Surrogate-model predictions

When the chlorine–cobalt complex (Cl_C–Co_i) in 4H-silicon carbide is calculated with ML-hybrid DFT (HSE06) (remark: shallow levels aren't counted), the (0/−) thermodynamic transition level below the conduction band edge is 0.17 eV. When a nitrogen interstitial defect paired with a vanadium interstitial defect in alpha-alumina in No. 167 is calculated with surrogate hybrid DFT (HSE06) (remark: shallow levels aren't counted), the (3+/2+) thermodynamic transition level below the conduction band edge is 6.67 eV. We ran ML-predicted hybrid DFT (HSE06) on the iron–hydrogen complex (Fe_i–H_i) in 2H-tungsten diselenide (remark: shallow levels aren't counted) and found that its (3+/2+) thermodynamic transition level below the conduction band edge is 1.38 eV. We ran surrogate hybrid DFT (HSE06) on the beryllium–tantalum complex (Be_Hf–Ta_Hf) in orthorhombic hafnium oxide in No. 29 (remark: shallow levels aren't counted) and found that its (3−/5−) thermodynamic transition level below the conduction band edge is 0.55 eV.